Output of a DFT surrogate for materials that may not exist (not simulated directly).

With an ML model of the study of adsorption in HSE06 (starting from r2SCAN's structures), we obtain for the (113) surface of Ba2Hf4Zr3TiCo6 [Cmcm] an E_ads(O) from HSE06 of -2.81 eV.
With ML-r2SCAN, we obtain for amorphous Fe75Co21Hf4 (remark: a learned potential made the glass) an energy of formation ΔEf of 0.06 eV/atom.